| Crystal | Space group | Method | 589 nm refractive index |
|---|---|---|---|
| BaVS3 | #62 | ML-r2SCAN shifted to the HSE06 gap | 3.11 |
| Ni4SeO3 | #166 | ML-r2SCAN+rVV10 shifted to the HSE06 gap | 3.08 |
| Ca2(CO3)F2 | #60 | ML-r2SCAN shifted to the HSE06 gap | 1.60 |
| KZn2AlF8 | #166 | ML-r2SCAN shifted to the HSE06 gap | 1.41 |
| Li3NbO4 | #2 | ML-r2SCAN shifted to the HSE06 gap | 2.01 |
| SrHfTe3 | #12 | ML-r2SCAN+rVV10 shifted to the HSE06 gap | 3.85 |
| Ba2SbP | #8 | ML-r2SCAN+rVV10 shifted to the HSE06 gap | 3.48 |
| Cd2GeSiN4 | Pmn21 | ML-r2SCAN shifted to the HSE06 gap | 2.38 |
| Cs2RbCoH6 | Fm-3m | ML-r2SCAN shifted to the HSE06 gap | 1.79 |
| TlAlCl6 | #18 | ML-r2SCAN+rVV10 shifted to the HSE06 gap | 1.94 |
| Zn2GeSiN4 | Pmn21 | ML-r2SCAN shifted to the HSE06 gap | 2.21 |
| Cd3Se2S2O11 | #4 | ML-r2SCAN shifted to the HSE06 gap | 1.80 |
| BiMgO2F | #11 | ML-r2SCAN+rVV10 shifted to the HSE06 gap | 1.97 |
| LiCuAl2S4 | #4 | an ML model of an independent-particle absorption spectrum (r2SCAN, shifted to HSE06's gap) | 2.23 |
| Ba3CaP4At2 | #15 | ML-r2SCAN shifted to the HSE06 gap | 2.96 |
| ScMg2Ti3S8 | #166 | ML-r2SCAN shifted to the HSE06 gap | 2.71 |
| BaCdP2O7 | #14 | ML-r2SCAN shifted to the HSE06 gap | 1.68 |
| Sr7MnTe7O29 | #166 | ML-r2SCAN+U shifted to the HSE06 gap | 1.99 |
| Sr2Zr(OH)8 | #131 | ML-r2SCAN shifted to the HSE06 gap | 1.68 |
| Cs2HgSnS4 | #13 | ML-r2SCAN shifted to the HSE06 gap with spin–orbit coupling | 2.25 |
| Hg2PbZnO4 | I-42m | ML-r2SCAN shifted to the HSE06 gap | 2.66 |
| CoWO3(BO3) | P1 | ML-r2SCAN shifted to the HSE06 gap | 2.30 |
| Cs4CaMn4H2Cl18 | #2 | ML-r2SCAN+U+rVV10 shifted to the HSE06 gap | 1.81 |
| Nb3SeI4Br3 | P3m1 | ML-r2SCAN+rVV10 shifted to the HSE06 gap | 2.81 |